Learned estimates of DFT results for possibly hypothetical materials (not simulated directly)

Compound & Space group & Method & Ideal solar cell efficiency for a 0.5 μm thick absorber with direct absorption only [%] \\
\hline
Bi3YCu2O8 & P4mm & ML-r2SCAN shifted to the HSE06 gap & 8.1 \\
rhombohedral As12 S14 Si3 & R3, #146 & ML-r2SCAN+rVV10 shifted to the HSE06 gap & 7.3 \\
monoclinic Br2 Cd1 Cu3 Hg3 O8 Zn2 & C2/m, #12 & ML-r2SCAN+rVV10 shifted to the HSE06 gap & 8.0 \\
monoclinic F6 Rh1 Ru1 & C2/m, #12 & ML-r2SCAN+rVV10 shifted to the HSE06 gap & 10.8 \\
KNaIn2At8 & I-4m2 & ML-r2SCAN+rVV10 shifted to the HSE06 gap & 16.9 \\
orthorhombic Ca3 Sr1 Te4 & Cmmm, #65 & ML-r2SCAN+rVV10 shifted to the HSE06 gap & 2.7 \\
Cu2MoSe4 & P-42m & ML-r2SCAN+rVV10 shifted to the HSE06 gap & 17.8 \\
triclinic C$_{22}$H$_{26}$CdS$_{8}$O$_{6}$ & P$\bar{1}$, #2 & ML-r2SCAN+rVV10 shifted to the HSE06 gap & 1.2 \\
trigonal K3 O8 P2 W1 & P$\bar{3}$m1, #164 & ML-r2SCAN+U shifted to the HSE06 gap & 0.8 \\
trigonal Cl6 Na1 Pu1 Rb1 & P$\bar{3}$1c, #163 & ML-r2SCAN+rVV10 shifted to the HSE06 gap & 2.7 \\
monoclinic Ca1 F7 Mo1 Y1 & P2$_{1}$/c, #14 & ML-r2SCAN+U shifted to the HSE06 gap & 0.2 \\
monoclinic As4 Ge1 S9 Sc8 & Pm, #6 & ML-r2SCAN+rVV10 shifted to the HSE06 gap & 11.3 \\
monoclinic Ba1 F6 Mn1 Zn1 & Cc, #9 & ML-r2SCAN+U shifted to the HSE06 gap & 0.0 \\
orthorhombic Ba2 Ge7 Mn1 O22 Sr6 & Cmm2, #35 & ML-r2SCAN+U shifted to the HSE06 gap & 7.0 \\
orthorhombic C$_{2}$HN$_{3}$BaS & Pbca, #61 & ML-r2SCAN shifted to the HSE06 gap+SOC & 0.0 \\
monoclinic Cd2 Ni1 Rb2 Te4 & C2/m, #12 & ML-r2SCAN+rVV10 shifted to the HSE06 gap & 20.7 \\
monoclinic F4 Fr2 Ge1 & P2$_{1}$/m, #11 & ML-r2SCAN shifted to the HSE06 gap & 0.0 \\
tetragonal Ca2 N2 Ni1 & I4/mmm, #139 & ML-r2SCAN shifted to the HSE06 gap & 7.0 \\
rhombohedral Ag2 Cu1 F6 Tl1 & R3, #146 & ML-r2SCAN shifted to the HSE06 gap & 22.5 \\
cubic F6 Na1 Rb2 Rh1 & Fm$\bar{3}$m, #225 & ML-r2SCAN shifted to the HSE06 gap & 0.0 \\
Ta2O5 & C2/c & ML-r2SCAN shifted to the HSE06 gap & 0.0 \\
triclinic Cl8 Cu1 Pu1 Rb2 & P$\bar{1}$, #2 & ML-r2SCAN+rVV10 shifted to the HSE06 gap & 9.2 \\
hexagonal N1 Na3 & P6$_{3}$/mmc, #194 & ML-r2SCAN shifted to the HSE06 gap & 24.3 \\
monoclinic Ba2 O6 Sm1 Ta1 & C2/m, #12 & ML-r2SCAN shifted to the HSE06 gap & 0.0 \\